Estimates, from a fitted model

For each compound: ML-estimated enthalpy of formation [eV/at.]; ML-estimated melting point [K]
IrSO4 = -1.1 949
Cd2Si = 0.02 854
Mo5Ga3 = -0.14 1857
LaV2 = 0.10 1309
Ca6ZrO8 = -3.4 2575
Cu2FeGa = -0.06 1077
trichlorine nitride = 0.09 192
Ca2Tm2H8Se2O15 = -1.9 966
LuAg = -0.28 1538
CaPd = -0.66 1325
Cd2N6 (#14) = 0.53 645
NdMn = -0.04 1185
SmOs2 = -0.21 2324
K2NaLaCl6 = -2.4 924
Si4Ni3 = -0.39 1352
CeSO4 = -2.7 1421